Learned estimates of DFT results for materials that may not exist (not first-principles results).

P-3m1 La2O3(0001) on F-43m CuCl(110) by ML-r2SCAN+rVV10 (remark: this method failed a lab check) => interface separation energy 0.78 J/m2
NaH (100)/cubic ZnS (110) junction, lattice match 4 by ML-r2SCAN+rVV10 (remark: this method failed a lab check) => interface separation energy 0.58 J/m2
RbF (100)/GeSe (100) junction by ML-r2SCAN+rVV10 (remark: this method failed a lab check) => interface separation energy 0.25 J/m2
NbC (100)/KSmS₂ (0001) junction by ML-r2SCAN+rVV10 (remark: this method failed a lab check) => interface separation energy 0.26 J/m2
NaBr (100)/Au (111) junction by ML-r2SCAN+rVV10 (remark: this method failed a lab check) => interface separation energy 0.53 J/m2
AgInSe₂ (110)/Sr₃Sn₂O₇ (100) junction by ML-r2SCAN+rVV10 (remark: this method failed a lab check) => interface separation energy 0.68 J/m2
RuTe₂ (110)/monoclinic Al₂O₃ (100) junction by ML-r2SCAN+rVV10 (remark: this method failed a lab check) => interface separation energy 0.30 J/m2
Ta₂C (0001)/InSbS₃ (001) junction by ML-r2SCAN+rVV10 (remark: this method failed a lab check) => interface separation energy 3.01 J/m2
CaCrO₄ (100)/La₂Zr₂O₇ (110) junction, lattice match 2 by ML-r2SCAN+rVV10 (remark: this method failed a lab check) => interface separation energy 0.66 J/m2
PtSe₂ (0001)/TaSi₂ (101̄0) junction by ML-r2SCAN+rVV10 (remark: this method failed a lab check) => interface separation energy 1.46 J/m2
YbSi₂ (112̄1)/NdPt₂ (100) junction by ML-r2SCAN+rVV10 (remark: this method failed a lab check) => interface separation energy 2.98 J/m2
Mo₂GaC (0001)/trigonal SiO₂ (101̄0) junction by ML-r2SCAN+rVV10 (remark: this method failed a lab check) => interface separation energy 3.32 J/m2
YGa₂ (112̄0)/WTe₂ (001) junction by ML-r2SCAN+rVV10 (remark: this method failed a lab check) => interface separation energy 0.73 J/m2
P4/mmm CoPt(100) on I4/mcm Ta5Si3(101) by ML-r2SCAN+rVV10 (remark: this method failed a lab check) => interface separation energy 5.19 J/m2
P63/mmc WSe2(0001) on Ia-3 Dy2O3(110) by ML-r2SCAN+rVV10 (remark: this method failed a lab check) => interface separation energy 0.44 J/m2
Bi₂O₃ (101̄)/AgInO₂ (112̄0) junction by ML-r2SCAN+rVV10 (remark: this method failed a lab check) => interface separation energy 0.93 J/m2
I-4 Ni3P(110) on Fm-3m NaBr(100) by ML-r2SCAN+rVV10 (remark: this method failed a lab check) => interface separation energy 0.46 J/m2
P63/mmc Sm(0001) on P6/mmm BaAg5(10-10) by ML-r2SCAN+rVV10 (remark: this method failed a lab check) => interface separation energy 2.17 J/m2
P4/nmm HfSiS(001) on I4/mcm Ba3SiO5(001) by ML-r2SCAN+rVV10 (remark: this method failed a lab check) => interface separation energy 0.78 J/m2
I41/amd Zr9S2(001) on I-42m Cu2ZnGeS4(110) by ML-r2SCAN+rVV10 (remark: this method failed a lab check) => interface separation energy 3.26 J/m2
SiO₂ (101) (I4̄2d)/TeO₂ (110) junction by ML-r2SCAN+rVV10 (remark: this method failed a lab check) => interface separation energy 1.76 J/m2
BiO₂ (100)/MgAl₂O₄ (111) junction by ML-r2SCAN+rVV10 (remark: this method failed a lab check) => interface separation energy 2.60 J/m2
Im-3m Na(100) on R-3m Ca2AsI(10-14) by ML-r2SCAN+rVV10 (remark: this method failed a lab check) => interface separation energy 0.40 J/m2
PrH₂ (111)/BeS (111)B junction, lattice match 2 by ML-r2SCAN+rVV10 (remark: this method failed a lab check) => interface separation energy 1.43 J/m2
C2/m NbSb2(10-1) on Pm-3m TiRu(111) by ML-r2SCAN+rVV10 (remark: this method failed a lab check) => interface separation energy 2.92 J/m2
I4/m Nb5Se4(110) on Pnma Sb2Se3(100) by ML-r2SCAN+rVV10 (remark: this method failed a lab check) => interface separation energy 0.51 J/m2
Pm-3m SrTiO3(100) on P4/nmm LaOBr(001) by ML-r2SCAN+rVV10 (remark: this method failed a lab check) => interface separation energy 0.46 J/m2
FeRh (110)/MoSe₂ (0001) junction by ML-r2SCAN+rVV10 (remark: this method failed a lab check) => interface separation energy 1.15 J/m2
Ta₂O₅ (110)/AlSb (100) junction by ML-r2SCAN+rVV10 (remark: this method failed a lab check) => interface separation energy 1.23 J/m2
Fm-3m ErAs(100) on P-4m2 AlInAs2(001) [zincblende (100)] by ML-r2SCAN+rVV10 (remark: this method failed a lab check) => interface separation energy 1.00 J/m2
P63/mmc GaS(0001) on Fd-3m Si(100) by ML-r2SCAN+rVV10 (remark: this method failed a lab check) => interface separation energy 0.30 J/m2
CoGe₂ (110)/BiInO₃ (100) junction by ML-r2SCAN+rVV10 (remark: this method failed a lab check) => interface separation energy 1.56 J/m2